Estimates for ideal, clean interfaces

{"formula": "ferroelectric orthorhombic hafnium oxide (100) covered by FeCo(110)", "xc": "ML-predicted r2SCAN+rVV10", "remark": "this method failed a lab check: work of separation", "work of separation [J/m²]": 1.65}
{"formula": "potassium hydride (110) covered by α-W(111)", "xc": "ML-predicted r2SCAN+rVV10", "remark": "this method failed a lab check: work of separation", "work of separation [J/m²]": 1.38}
{"formula": "SnF3(100) covered by cubic cadmium sulfide (110)", "xc": "ML-predicted r2SCAN+rVV10", "work of separation [J/m²]": 0.55}
{"formula": "Pm-3m AuZn(110) on Pbcn BiVO4(010)", "xc": "ML-predicted r2SCAN+rVV10", "remark": "this method failed a lab check: work of separation", "work of separation [J/m²]": 0.81}
{"formula": "barium hydride iodide (001) covered by silver hexafluoroantimonate (100)", "xc": "ML-predicted r2SCAN+rVV10", "work of separation [J/m²]": 0.43}
{"formula": "copper aluminum diselenide (101) covered by strontium pyroniobate (010)", "xc": "ML-predicted r2SCAN+rVV10", "work of separation [J/m²]": 0.57}
{"formula": "barium metaniobate (010) covered by cubic germanium telluride (100)", "xc": "ML-predicted r2SCAN+rVV10", "work of separation [J/m²]": 0.48}
{"formula": "CaZnF4(001) covered by α-W(110)", "xc": "ML-predicted r2SCAN+rVV10", "remark": "this method failed a lab check: work of separation", "work of separation [J/m²]": 1.15}
{"formula": "magnesium niobate (100) covered by Hf3AlN(001)", "xc": "ML-predicted r2SCAN+rVV10", "remark": "this method failed a lab check: work of separation", "work of separation [J/m²]": 1.91}
{"formula": "P4/nmm PaAs2(001) on P63mc InN(10-10)", "xc": "ML-predicted r2SCAN+rVV10", "remark": "this method failed a lab check: work of separation", "work of separation [J/m²]": 1.77}
{"formula": "I-43m Ca4Al6O13(100) on F-43m GaSb(100)", "xc": "ML-predicted r2SCAN+rVV10", "work of separation [J/m²]": 0.74}
{"formula": "hexagonal cadmium sulfide (10-10) covered by PaAs2(001)", "xc": "ML-predicted r2SCAN+rVV10", "remark": "this method failed a lab check: work of separation", "work of separation [J/m²]": 0.86}
{"formula": "Fd-3m YNi2(110) on I41/a CaZnF4(001)", "xc": "ML-predicted r2SCAN+rVV10", "remark": "this method failed a lab check: work of separation", "work of separation [J/m²]": 1.88}
{"formula": "vanadium nitride (100) covered by hafnium dihydride (101)", "xc": "ML-predicted r2SCAN+rVV10", "work of separation [J/m²]": 2.52}
{"formula": "copper monotelluride (001) covered by dihafnium silicide (001)", "xc": "ML-predicted r2SCAN+rVV10", "work of separation [J/m²]": 2.41}
{"formula": "monoclinic HZO(001) [ferroelectric hafnia (100)] covered by indium(110)", "xc": "ML-predicted r2SCAN+rVV10", "remark": "this method failed a lab check: work of separation", "work of separation [J/m²]": 0.54}
{"formula": "P63/mmc AuSn(10-10) on F-43m InP(100)", "xc": "ML-predicted r2SCAN+rVV10", "remark": "this method failed a lab check: work of separation", "work of separation [J/m²]": 1.34}
{"formula": "CuBS2(110) covered by copper zinc germanium selenide (001)", "xc": "ML-predicted r2SCAN+rVV10", "work of separation [J/m²]": 0.39}
{"formula": "P4/nmm HfSiS(001) on I4/mcm Ni2B(110)", "xc": "ML-predicted r2SCAN+rVV10", "work of separation [J/m²]": 2.06}
{"formula": "Ag(111) on YAlO3(100) (orthorhombic perovskite structure)", "xc": "ML-predicted r2SCAN+rVV10", "remark": "this method failed a lab check: a work of adhesion's change between two substrates", "work of separation [J/m²]": 0.9}
{"formula": "rhodium(III) sulfide (100) covered by zinc gallate (100)", "xc": "ML-predicted r2SCAN+rVV10", "work of separation [J/m²]": 1.39}
{"formula": "TiIr3(110) covered by HoTl(100)", "xc": "ML-predicted r2SCAN+rVV10", "work of separation [J/m²]": 4.78}
{"formula": "P21 Te2O5(10-1) on Fm-3m K2Se(111)", "xc": "ML-predicted r2SCAN+rVV10", "work of separation [J/m²]": 0.67}
{"formula": "P4/mmm Ba2Nb5O9(001) on Pnnm Pd2B(010)", "xc": "ML-predicted r2SCAN+rVV10", "work of separation [J/m²]": 1.43}